Zr4MnPt [P4/mcc, #124]
functional: ML-r2SCAN
formation energy: -0.41 eV/atom